Estimates, from a fitted model

ML-estimated band gap energy [eV]:
AgGa0.983Sn0.017S2 | 2.66
Rb2VCuSe4 | 1.42
CsPbI0.14Cl2.86 | 2.79
orthorhombic Ba3Dy2As4S16 (Pbcn) | 2.44
Al3SbO7 | 5.79
Sr4Ga4GeSe12 | 2.43
BaSr1.66Ca0.34As2 | 1.42
Pb0.4Sn0.6Se | 0.20
Rb2SnBr2.94I0.06Cl3 | 3.04
rhombohedral SrRb2W2O8 (R-3m) | 5.08
Nb0.96Ru0.04GaO4 | 3.81
Sr0.33SePb0.67 | 1.24
Cu1.95Ag0.05MnGeS4 | 2.23
NbTl2AgS4 | 2.12
Tl8Ge0.92Sn0.08Te6 | 0.51
Zn0.91Cu0.09O | 2.95